Machine-learning estimates, not calculations

WC-type MoP(0001) deposited on tetragonal Nb₄O₅(101) / ML-estimated r2SCAN+rVV10 / work of interfacial separation 3.3 J/m^2
cubic LaMg₂(110) deposited on rhombohedral CsICl₂(101̄1) / ML-estimated r2SCAN+rVV10 (remark: this method failed a lab check: work of separation) / work of interfacial separation 2.36 J/m^2
tetragonal AgInSe₂(110) deposited on cuprite Cu₂O(110) / ML-estimated r2SCAN+rVV10 / work of interfacial separation 1.16 J/m^2
trigonal AlPO₄(0001) deposited on rhombohedral MgTiO₃(0001) / ML-estimated r2SCAN+rVV10 / work of interfacial separation 2.16 J/m^2
cubic HoTl(100) deposited on cubic CdF₂(110) / ML-estimated r2SCAN+rVV10 (remark: this method failed a lab check: work of separation) / work of interfacial separation 3.71 J/m^2
Fd-3m LuIr2(100) on Fd-3m LaNi2(110) / ML-estimated r2SCAN+rVV10 / work of interfacial separation 3.53 J/m^2
P63/mmc Er(0001) on Fd-3m YPt2(111) / ML-estimated r2SCAN+rVV10 / work of interfacial separation 3.86 J/m^2
orthorhombic ScSi(010) deposited on fcc Al(100) / ML-estimated r2SCAN+rVV10 / work of interfacial separation 1.88 J/m^2